Calculated results with some random noise added

Compound  Space group  System  Functional  Remark  Result
A-La2O3  -  F on O's site next to N on O's site  approximate HSE06  F_O–N_O(+2) has rearranged away from the named sites; the host may rearrange around F_O–N_O(+2); F_O–N_O(+1) is lower with its parts further apart  +2/+1 level, VBM-referenced 1.71 eV
SrTiO3  -  Ga atom at an interstitial site carrying total charge +3, tetragonal  approximate r2SCAN  -  migration barrier (in all three dimensions) 0.07 eV
monoclinic HfO2  -  complex of Sr at a Hf site and Ta at a Hf site  approximate HSE06  the host may rearrange around Sr_Hf(0)  neutral complex dissociation energy 3.55 eV
alpha-Al2O3  -  nearest-neighbor pair of zinc substituting for aluminum and substitutional carbon on the oxygen sublattice  approximate HSE06  -  binding energy (positive if they attract) (between neutral defects) 2.67 eV
monoclinic ZrO2  -  complex of fluorine on the oxygen site and niobium substituting for zirconium  approximate HSE06  -  thermodynamic charge transition level (+2/+1) from the valence band 3.54 eV
HfSiO4  I41/amd  Si_Hf substitutional defect immediately neighbouring the Al_Si substitutional defect  approximate HSE06  Al_Si–Si_Hf can rearrange into a lower defect  -1/-2 level, VBM-referenced 5.77 eV
InGaZnO4  P2/m  Li-on-Zn substitution immediately neighbouring a single Ga vacancy, an ordered alloy  approximate HSE06  the host may rearrange around Li_Zn–v_Ga(+2); Li_Zn–v_Ga can rearrange into a lower defect; the host may rearrange around v_Ga(0); v_Ga can rearrange into a lower defect  pair binding energy at total charge +2 2.78 eV
wurtzite GaN  P63mc  S on the N site beside As in place of one N atom  approximate HSE06  -  E(+2/+1) − E_VBM 0.1 eV
wurtzite AlN  P63mc  scandium on the aluminum site next to a hydrogen interstitial  approximate HSE06  -  transition level above valence band (+1/-1) 3.32 eV
WS2  P63/mmc  diffusing Mn interstitials, q = 0, bulk 2H, unpaired electrons: 3  approximate HSE06  In r2SCAN, at the highest saddle, 1.0 electrons are in levels that lie above the host's conduction edge or under 0.15 eV below it, so they may be the host's, and the defect may not hold this charge there  activation energy for migration (within the (0 0 1) plane) 0.13 eV
zircon-type ZrSiO4  -  N_O-V_O complex  approximate HSE06  -  energy released by the reaction N_O(0) + v_O(+2) → N_O–v_O(+2) 0.16 eV
cubic diamond (C)  -  nearest-neighbour configuration of substitutional Si on the C site and one C atom in an interstitial position  approximate HSE06  -  0/-2 charge-state transition energy above the VBM 3.58 eV
ZnSe  F-43m  Ni migration by the interstitial mechanism, zinc-blende, charge +1, unpaired electrons: 1  approximate r2SCAN  The search reached its limit of time before it had tried every likely hop, so a lower path is likelier than usual  migration energy (in all three dimensions) 0.62 eV
bixbyite In2O3  -  N at a site normally held by O paired with Zn occupying one In site at nearest-neighbour distance  approximate HSE06  -  ε(+3/+2) above the valence band maximum 1.18 eV
α-quartz SiO2  -  nearest-neighbor pair of a missing Si atom and S on the O site  approximate HSE06  S_O(+2) may not be converged; the host may rearrange around S_O(+2)  binding energy (positive if they attract) (Fermi level at the valence band's top) 12.97 eV
β-Ga2O3  C2/m  1NN complex of the Mg_Ga substitutional defect with Zn at a site normally held by Ga  approximate HSE06  -  binding energy for all-neutral constituents 0.45 eV